Formula & Space group & Case & Method & Remark & Result \\
\hline
Fe$_{3}$CuNiTe$_{6}$ (iron copper nickel telluride) & P-1 & - & ML-r²SCAN & - & cohesive energy per atom 3.33 eV per atom \\
gamma-calcium orthogermanate & - & Sb atom occupying a Ge lattice site (SbGe) & ML-r2SCAN with HSE06 band edges & further charges may be stable & trap depth E$_{c}$ − E$_{t}$ (0/1+) 1.95 eV \\
amorphous Sn85Mg9In6 oxide & - & - & ML-r2SCAN+rVV10 & a learned potential made the glass & mean cation coordination number 5.82 \\
CuFeCr$_{4}$O$_{8}$ (copper iron chromium oxide) & F-43m & - & ML-r²SCAN & - & volume dependence of the magnetic moment, ∂ln m/∂ln V 0.25 \\
Ti4AlCo3 & P4/mmm & - & ML-r²SCAN & - & reflectivity (450 nm) 53.5 % \\
Rb2ZrS3 & Cmcm & at 300 K & ML-r2SCAN+rVV10 & - & percentage contribution of four-phonon processes to the scattering of heat-carrying phonons 25.6 \\
gadolinium orthogallate (GdGaO$_{3}$) & R-3c & - & ML-r2SCAN shifted to the HSE06 gap & - & ordinary index n$_{o}$ at 589 nm (E ⊥ c) 2.07 \\
LiErCr2O8 & P2/c & - & ML-r²SCAN & - & electron effective mass for density of states calculations 4.4 m0 \\
Rh$_{2}$PtSc$_{2}$ intermetallic & P4/mbm & - & ML-r²SCAN & - & Drude plasma energy (maximum over directions) 3.83 eV \\
Ba$_{2}$AlNi$_{3}$ intermetallic & Cm & - & ML-r²SCAN & - & longitudinal wave velocity 3.06 km s⁻¹ \\
AuSnAs (gold tin arsenide) & P2$_{1}$3 & - & ML-r²SCAN & - & formation energy E$_{f}$ calculated with spin–orbit coupling (SOC) -0.11 eV per atom \\
Hf$_{6}$SnO$_{13}$ (hafnium tin oxide) & P-1 & - & ML-r²SCAN & - & estimated direct gap E$_{g}$^dir 3.03 eV \\
Ga$_{2}$O$_{2}$Se & P-3m1 & calculated at 300 K & ML-r²SCAN & - & median free path ℓ of the phonons that carry heat 30.9 nm \\
La3Ta4FeO16 & I4cm & at 300 K & ML-r2SCAN+U & - & lattice thermal conductivity (k$_{L}$) 2.77 W/(m K) \\
Ni$_{10}$Fe$_{8}$MnZr$_{2}$Ca$_{3}$ & Cm & - & ML-r²SCAN & - & longitudinal wave velocity 5.34 km s⁻¹ \\
RhTiBi$_{4}$ intermetallic & P4/mmm & - & ML-r2SCAN+rVV10 & - & elastic stiffness constant C$_{11}$ 109 GPa \\
Mg$_{8}$Cu$_{3}$Pt$_{4}$Rh$_{15}$ intermetallic & Pm-3 & - & ML-r²SCAN & - & fraction of daylight transmitted by a 10-nm-thick film 23.3 % \\
Zr$_{4}$Ni$_{3}$Zn intermetallic & P4/mmm & - & ML-r²SCAN & - & position of the lowest plasmon resonance 14.8 eV \\
caesium chromate (Cs$_{2}$CrO$_{4}$) & C2/m & - & ML-r2SCAN+U & - & estimated direct gap E$_{g}$^dir 3.57 eV \\
Cu$_{5}$Si$_{2}$ (copper silicide) & P-42c & - & ML-r²SCAN & - & ε$_{2}$^inter(5 eV) 7.74 \\
MnNbSe$_{5}$ (manganese niobium selenide) & P2$_{1}$/m & - & ML-r²SCAN & - & spin polarization P of the electric current 35 % \\
ScRu & R-3m & - & ML-r²SCAN & - & net magnetization 0.001 Bohr magnetons per atom \\
Ge$_{2}$H$_{9}$Cl$_{2}$N$_{5}$ & R-3 & - & ML-r2SCAN with spin–orbit coupling & - & k-linear conduction-band spin-splitting coefficient 0.0000 eV Å \\
CoS$_{2}$O$_{5}$ & Pbcn & - & ML-r2SCAN+U & - & volume dependence of the magnetic moment, ∂ln m/∂ln V -0.02 \\
ordered ZrMoSn$_{0.5}$Si$_{0.5}$ & Pmn2$_{1}$ & - & ML-r²SCAN & - & maximum local magnetic moment 0.210 Bohr magnetons \\
Y6Ni2Ge & Immm & - & ML-r²SCAN & - & saturation magnetization 0.031 T \\
Hf$_{2}$Pd$_{3}$Sn$_{5}$ intermetallic & Cmc2$_{1}$ & - & ML-r²SCAN & - & ρ × λ (worst axis) 69 ×10⁻¹⁶ Ω m² \\
iridium(IV) sulfide (IrS$_{2}$) & P2$_{1}$/c & - & ML-r²SCAN & - & vibrational Helmholtz free energy at 100 K 49.9 meV per atom \\
Ru$_{3}$Bi$_{6}$Ga$_{2}$Tl$_{2}$Li$_{3}$O$_{24}$ & P-1 & - & ML-r2SCAN with spin–orbit coupling & - & conduction-band spin splitting 0.0 meV \\
Cs$_{2}$YScTe$_{4}$ (cesium yttrium scandium telluride) & P2/m & - & ML-r2SCAN+rVV10 & - & energy offset between the first and second valence bands 0.006 eV \\
CrPd$_{3}$Ni$_{12}$ intermetallic & P4/mmm & - & ML-r²SCAN & - & spin polarization P of the electric current 26 % \\
ZnCdTe (87.5% Zn)/AlAsSb (50% Sb) heterojunction grown on ZnTe(001) & - & - & ML-HSE06 with spin–orbit coupling & - & estimated E$_{g}$(Zn$_{0.875}$Cd$_{0.125}$Te) 1.81 eV \\